ML estimates for possibly hypothetical materials:

1. Ca2Al2Hf2O9 in Pbcn, Ta on Hf's site: ML-HSE06 (remark: further charges may be stable) donor level (+/0) above E_v 4.96 eV
2. SiO2 in P3221, Sb on Si's site: ML-r²SCAN (remark: further charges may be stable) donor level (+/0) above E_v 4.05 eV
3. orthorhombic Cd3SnSe4 in Pmn21, Se_Sn center: ML-r2SCAN+rVV10 with HSE06 band edges (remark: further charges may be stable) donor level (+/0) above E_v 0.19 eV
4. Ag2HfTe2Se in C2/m, F on Se's site: ML-HSE06 (remark: further charges may be stable) donor level (+/0) above E_v 1.00 eV
5. KTaMo3W3S14 in Ima2, S on W's site: ML-r2SCAN+rVV10 with HSE06 band edges (remark: further charges may be stable) donor level (+/0) above E_v 0.29 eV
6. tetragonal VBaKO4 in I41/acd, H_i center: ML-r2SCAN with HSE06 band edges (remark: further charges may be stable) donor level (+/0) above E_v 3.75 eV
7. orthorhombic BeCu2SiS4 in Pmn21, Br_S center: ML-r2SCAN with HSE06 band edges (remark: further charges may be stable) donor level (+/0) above E_v 1.70 eV
8. monoclinic NbS3 in P21/c, Cl_S center: ML-HSE06 (remark: further charges may be stable) donor level (+/0) above E_v 0.27 eV
9. monoclinic In2Zn5S8 in P2, Zn_i center: ML-r2SCAN with HSE06 band edges (remark: further charges may be stable) donor level (+/0) above E_v 2.16 eV
10. C16H12K2O6 in P21/c, Cl on O's site: ML-r2SCAN+rVV10 with HSE06 band edges (remark: further charges may be stable) donor level (+/0) above E_v 2.62 eV
11. SrMoO4 in P21/c, F on O's site: ML-r2SCAN with HSE06 band edges (remark: further charges may be stable) donor level (+/0) above E_v 4.23 eV
12. stannite GaZn2CuS4, Mg_Cu center: ML-r2SCAN with HSE06 band edges (remark: further charges may be stable) donor level (+/0) above E_v 2.59 eV
13. monoclinic Mo4Y2O15 in P21/c, F_O center: ML-HSE06 (remark: further charges may be stable) donor level (+/0) above E_v 3.90 eV
14. tetragonal SnHg2SiP4 in I-4, In_Sn center: ML-HSE06 (remark: further charges may be stable) donor level (+/0) above E_v 0.01 eV
15. Zn2TiO4 in P4322, F on O's site: ML-r2SCAN with HSE06 band edges (remark: further charges may be stable) donor level (+/0) above E_v 3.58 eV
16. rhombohedral Nb2Ra4TeO12 in R3m, Vac_Nb center: ML-HSE06 (remark: further charges may be stable) donor level (+/0) above E_v 0.67 eV
17. monoclinic Zr5MgNa2O12 in P2/c, Zr_Mg center: ML-HSE06 (remark: further charges may be stable) donor level (+/0) above E_v 5.03 eV
18. monoclinic CdSbP in C2, Se_P center: ML-r2SCAN+rVV10 with HSE06 band edges (remark: further charges may be stable) donor level (+/0) above E_v 0.69 eV
19. CaY2ZrO6 in R3, F on O's site: ML-r2SCAN with HSE06 band edges (remark: further charges may be stable) donor level (+/0) above E_v 5.36 eV
20. BaTe2 in I4/mcm, N on Te's site: ML-r2SCAN+rVV10 with HSE06 band edges (remark: further charges may be stable) donor level (+/0) above E_v 0.06 eV
21. cubic CaSe in Fm-3m, F_Se center: ML-r2SCAN with HSE06 band edges (remark: further charges may be stable) donor level (+/0) above E_v 2.87 eV
22. monoclinic V4Ag2O11 in C2/m, Cl_O center: ML-HSE06 (remark: further charges may be stable) donor level (+/0) above E_v 1.48 eV
23. Na(NH3)BH4 in Pnma, H vacancy: ML-r2SCAN+rVV10 with HSE06 band edges (remark: further charges may be stable) donor level (+/0) above E_v 4.35 eV
24. Ga2S3 in Cc, Si on Ga's site: ML-r2SCAN with HSE06 band edges (remark: further charges may be stable) donor level (+/0) above E_v 2.33 eV